Surrogate-model predictions

crystal, symmetry, system, functional, result
SiC, F-43m, "migration of interstitial arsenic, 3C, charge +3", surrogate r2SCAN, migration barrier 3.41 eV
baddeleyite-type HfO2, -, Ti on the Hf sublattice next to Co at an interstitial site, ML-predicted HSE06, binding energy for all-neutral constituents 1.06 eV
β-Si3N4, -, Y_Si substitutional defect with the Ti_Si substitutional defect as its nearest neighbour, estimated HSE06, binding energy of the -1 complex 0.14 eV
zinc-blende GaAs, -, Ca_Ga-Fe_Ga complex, estimated HSE06, binding energy (positive if they attract) (Ca_Ga(-1) + Fe_Ga(0) + h⁺ → Ca_Ga–Fe_Ga(0)) 0.25 eV